Estimates, from a fitted model

Each compound, then its ML-estimated bulk modulus [gigapascals]
Na3Mn2ZnP3 | 43.4
SmTiBiO5 | 107
Ge5S4O | 32.0
Sc3BiAs4 | 75
Na2Os0.95Re0.05O4 | 48.9
TbTe4 | 40.0
VFe4Sb12 | 92
La0.7Nd0.3B6 | 174